Estimated by a model fitted to DFT

Crystal; Functional; Work of interfacial separation [J/m^2]
cubic ZnS(111)A covered by orthorhombic Cu2CdGeS4(010); estimated r²SCAN+rVV10; 0.54